## I4/mcm Ni2B(110) on Fdd2 Ba3P4(100)
ML-r²SCAN+rVV10 with HSE06 band edges results
remark: this method failed a lab check
φBn: 0.45 eV

## β-Al0.25In0.5Ga1.25O3/β-In0.25Ga1.75O3 on β-AlIn0.25Ga0.75O3(010)
an ML model of a dielectric-dependent hybrid + SOC results
remark: this method failed a lab check
conduction band lineup (β-In0.25Ga1.75O3 measured from β-Al0.25In0.5Ga1.25O3): 0.08 eV

## La2CoPdO6 in R-3, rhombohedral
ML-r²SCAN+U and HSE06 results
static dielectric constant κ: 23.4

## BaYCsTe3 in Pmm2, orthorhombic, substitutional N on the Te site
ML-r²SCAN+rVV10 with HSE06 band edges results
remark: further charges may be stable
(0/1-) CTL above the VBM: 0.37 eV